Surrogate-model predictions

formula & symmetry & case & functional & remark & result \\
\hline
monoclinic HfO2 & - & interstitial Na as a nearest neighbour of one Ba atom in place of a host Hf atom & ML-estimated HSE06 & shallow levels aren't counted & +1/-1 level relative to the VBM 1.39 eV \\
m-ZrO2 & - & Ge on Zr's site next to interstitial Cu & surrogate HSE06 & shallow levels aren't counted & +2/+1 thermodynamic level (from VBM) 2.44 eV \\
bixbyite In2O3 & - & Li at a site normally held by In with the Mg-on-In substitution as its nearest neighbour & ML-HSE06 & shallow levels aren't counted & energy of the 0/-1 transition above the valence band top 1.24 eV \\
beta-Ga2O3 & C2/m & Mo_Ga-Y_Ga pair & estimated HSE06 & shallow levels aren't counted & +1/0 thermodynamic level (from VBM) 3.14 eV \\
wurtzite GaN & P63mc & first-neighbour pair formed by the Si-on-N substitution and a single Li interstitial & estimated HSE06 & shallow levels aren't counted & thermodynamic charge transition level (+4/+2) from the valence band 0.05 eV \\
rock-salt MgO & - & N on O's site next to interstitial Li & ML-predicted HSE06 & shallow levels aren't counted & transition level for +1/0 relative to the VBM 1.84 eV \\
α-quartz SiO2 & - & Cu at an interstitial site adjacent to interstitial Na & ML-predicted HSE06 & shallow levels aren't counted & transition level above valence band (0/-2) 7.69 eV \\
zinc-blende InP & - & Cd_In-La_In pair & estimated HSE06 & shallow levels aren't counted & 0/-1 ionization level above the VBM 0.12 eV \\
wurtzite AlN & P63mc & nearest-neighbor pair of an O interstitial and Ge in place of one Al atom & ML-HSE06 & shallow levels aren't counted & position of the -1/-3 level above the VBM 5.38 eV \\
α-Al2O3 & - & nearest-neighbour configuration of the C-on-O substitution and substitutional Be on the Al site & ML-HSE06 & shallow levels aren't counted & ε(+1/-1) referenced to the valence band edge 3.7 eV \\
bulk 2H-MoS2 & - & complex of a Ca_Mo substitution and Sn at a Mo site & ML-HSE06 & shallow levels aren't counted & ε(-1/-2) above the valence band maximum 0.43 eV \\
β-SiC & - & nearest-neighbor pair of a K interstitial and a vacant C site & ML-estimated HSE06 & shallow levels aren't counted & energy of the +1/0 transition above the valence band top 1.93 eV \\